Estimated by a model fitted to DFT

{"compound": "4H-SiC", "system": "interstitial Cd atom, q = +2", "method": "ML-predicted r2SCAN", "migration barrier [eV]": 1.26}
{"compound": "bulk 2H-WS2", "system": "single In atom replacing W and O occupying one S site side by side", "method": "surrogate HSE06", "binding energy when E_F lies at the conduction band's bottom [eV]": 0.35}
{"compound": "diamond cubic Si", "system": "N interstitial with Na at an interstitial site as its nearest neighbour", "method": "ML-estimated HSE06", "remark": "shallow levels aren't counted", "transition level for +2/+1 relative to the VBM [eV]": 0.06}
{"compound": "monoclinic ZrO2", "system": "Sr-on-Zr substitution adjacent to one Ba atom in place of a host Zr atom", "method": "surrogate HSE06", "fixed-charge binding energy for Ba_Zr(0) + Sr_Zr(0) → Ba_Zr–Sr_Zr(0) [eV]": 1.54}
{"compound": "sphalerite ZnSe", "system": "nearest-neighbor pair of an extra, interstitial Li atom and a S_Se substitution", "method": "ML-HSE06", "complex binding energy, S_Se(0) + Li_i(+1) → S_Se–Li_i(+1) [eV]": 0.06}
{"compound": "sinoite (Si2N2O)", "system": "Ag_Si-N_O pair", "method": "ML-estimated HSE06", "remark": "shallow levels aren't counted", "transition level for 0/-1 relative to the VBM [eV]": 1.68}
{"compound": "θ-Al2O3", "system": "O on Al's site next to interstitial Ni", "method": "ML-estimated HSE06", "remark": "shallow levels aren't counted", "transition level above valence band (+3/+2) [eV]": 0.81}
{"compound": "wurtzite ZnO", "system": "complex of a Co interstitial and an extra, interstitial K atom", "method": "estimated HSE06", "remark": "shallow levels aren't counted", "+3/+2 level relative to the VBM [eV]": 0.81}
{"compound": "ZnTe", "space_group": "F-43m", "system": "+1 state of Cr on interstitial sites, zinc-blende", "method": "ML-r2SCAN", "migration barrier [eV]": 0.53}
{"compound": "zircon, ZrSiO4", "system": "Cd_Si-H_i complex", "method": "ML-predicted HSE06", "complex binding energy for total charge -3 [eV]": -0.43}
{"compound": "zinc-blende GaAs", "system": "substitutional S on the As sublattice next to an extra, interstitial Cl atom", "method": "ML-predicted HSE06", "remark": "shallow levels aren't counted", "+2/0 thermodynamic level (from VBM) [eV]": 0.34}
{"compound": "bulk 2H-MoS2", "system": "Cu_Mo substitutional defect with a single F interstitial as its nearest neighbour", "method": "ML-HSE06", "E_B (neutral) [eV]": 0.51}
{"compound": "diamond", "system": "nearest-neighbor pair of a lithium atom at an interstitial site and interstitial cobalt", "method": "ML-HSE06", "binding energy (positive if they attract) (Co_i(+1) + Li_i(+1) → Co_i–Li_i(+2)) [eV]": -0.69}
{"compound": "tetragonal SrTiO3", "space_group": "I4/mcm", "system": "substitutional Na on the Ti site and S at a site normally held by O side by side", "method": "estimated HSE06", "remark": "shallow levels aren't counted", "location of ε(+3/+1) above the valence band edge [eV]": 1.35}
{"compound": "HfO2", "space_group": "Pca21", "system": "first-neighbour pair formed by the La-on-Hf substitution and the Sn-on-Hf substitution", "method": "ML-estimated HSE06", "fixed-charge binding energy for La_Hf(+2) + Sn_Hf(0) → La_Hf–Sn_Hf(+2) [eV]": 0.27}
{"compound": "orthorhombic NiSi", "system": "W_Ni with a neighbouring V_Ni", "method": "ML-r2SCAN", "energy barrier for diffusion (excluding formation) [eV]": 2.51}
{"compound": "bulk 2H-WSe2", "system": "Si substituting for W directly beside C substituting for Se", "method": "estimated HSE06", "equilibrium binding energy at mid-gap [eV]": 0.19}
{"compound": "α-quartz SiO2", "system": "Zr_Si-Be_i complex", "method": "estimated HSE06", "binding energy (positive if they attract) (between neutral defects) [eV]": 0.65}
{"compound": "beta-Ga2O3", "space_group": "C2/m", "system": "Zn on Ga's site next to interstitial N", "method": "ML-HSE06", "binding energy evaluated at the conduction band's bottom [eV]": -0.31}
{"compound": "AlAs", "space_group": "F-43m", "system": "Sb_int in the -1 charge state, zinc-blende", "method": "ML-estimated r2SCAN", "migration barrier [eV]": 0.96}
{"compound": "HfZrO4", "space_group": "Pc", "system": "F interstitial beside substitutional C on the Zr sublattice, an ordered alloy", "method": "ML-predicted HSE06", "stabilization energy of the pair in C_Zr(+2) + F_i(0) → C_Zr–F_i(+2) [eV]": 1.26}
{"compound": "wurtzite GaN", "system": "Sn_Ga-C_i complex", "method": "estimated HSE06", "remark": "shallow levels aren't counted", "ε(0/-1) above the valence band maximum [eV]": 3.2}
{"compound": "TiO2", "space_group": "I41/amd", "system": "Pd in interstitial configuration with charge +3, anatase", "method": "surrogate r2SCAN", "migration barrier [eV]": 1.25}
{"compound": "cassiterite (SnO2)", "system": "Zn substituting for Sn beside Mg replacing a Sn atom", "method": "surrogate HSE06", "binding energy when E_F lies at mid-gap [eV]": 0.55}